ML estimates

Calculations on the (010) face of SnV2O7 (C2/c) with ML-r²SCAN yield an ionization energy of 8.51 eV.